Machine-learning estimates, not calculations

crystal & theory & remark & W_sep [J/m²] \\
\hline
Mo2C (111) [Pbcn]/NbC (100) [Fm-3m] & ML-predicted r2SCAN+rVV10 & - & 3.37 \\
CuAl2-type Ta2Si (101) with a CuAu (101) overlayer & ML-predicted r2SCAN+rVV10 & this method has passed no lab check, and failed one on pairs that react & 3.3 \\
Bi2O2Se (101) [I4/mmm]/SrCuAs (0001) [P6_3/mmc] & ML-predicted r2SCAN+rVV10 & - & 1.35 \\
V3S (100) [I-42m]/Ba5Sb4 (100) [Cmce] & ML-predicted r2SCAN+rVV10 & this method failed a lab check: work of separation & 1.77 \\
ZrGe (110) [Pnma]/Pt (110) [Fm-3m] & ML-predicted r2SCAN+rVV10 & - & 4.84 \\
Ni3Sn4 (100) [C2/m]/CaMg2Sb2 (0001) [P-3m1] & ML-predicted r2SCAN+rVV10 & this method failed a lab check: work of separation & 1.65 \\
Pnnm Zr2Se(100) on Fm-3m Rh(110) & ML-predicted r2SCAN+rVV10 & - & 3.67 \\
Ni (111) [Fm-3m]/RhSi (110) [P2_13] & ML-predicted r2SCAN+rVV10 & - & 3.79 \\
Nb (111) [Im-3m]/AlGaAs2 (001) [P-4m2] [zincblende (100)] & ML-predicted r2SCAN+rVV10 & this method failed a lab check: work of separation & 3.32 \\
Pd (100) [Fm-3m]/Ni3Se2 (10-11) [R32] & ML-predicted r2SCAN+rVV10 & - & 2.35 \\
C (0001) (graphite type) with a CuZn (110) overlayer & ML-predicted r2SCAN+rVV10 & this method failed its lab check & 0.36 \\
B-terminated aluminium diboride-type AlB2 (0001) with a CuAu (101) overlayer & ML-predicted r2SCAN+rVV10 & this method has passed no lab check, and failed one on pairs that react & 2.35 \\
CrO2 (100) [P4_2/mnm]/IrO2 (110) [P4_2/mnm] & ML-predicted r2SCAN+rVV10 & - & 1.91 \\
Ba2CaWO6 (110) [I4/m]/BaSnO3 (110) [Pm-3m] & ML-predicted r2SCAN+rVV10 & - & 1.09 \\
TiRe (100) [Pm-3m]/NbO (100) [Pm-3m] & ML-predicted r2SCAN+rVV10 & - & 7.01 \\
P213 PdGa(110) on Pm-3m PaIr3(110) & ML-predicted r2SCAN+rVV10 & - & 4.24 \\
BaNiO3 (11-20) [P6_3/mmc]/SrCaGe (100) [Pnma] & ML-predicted r2SCAN+rVV10 & - & 1.89 \\
tungsten carbide-type MoC (10−11) with an Al (111) overlayer & ML-predicted r2SCAN+rVV10 & this method has passed no lab check, and failed one on pairs that react & 3.36 \\
TaN (100) [Fm-3m]/Ca (100) [Fm-3m] & ML-predicted r2SCAN+rVV10 & - & 1.4 \\
BaMoO3 (100) [Pm-3m]/CaCN2 (01-12) [R-3m] & ML-predicted r2SCAN+rVV10 & this method failed a lab check: work of separation & 1.23 \\
TlCl (100) [Pm-3m]/ZnO (10-10) [P6_3mc] & ML-predicted r2SCAN+rVV10 & - & 0.45 \\
Ta5Si3 (110) [I4/mcm]/Pd (111) [Fm-3m] & ML-predicted r2SCAN+rVV10 & - & 4.87 \\
Co2MnSi (110) [Fm-3m]/NaLuS2 (10-14) [R-3m] & ML-predicted r2SCAN+rVV10 & this method failed a lab check: work of separation & 1 \\
HfTe5 (010) [Cmcm]/HfSiS (001) [P4/nmm] & ML-predicted r2SCAN+rVV10 & - & 0.25 \\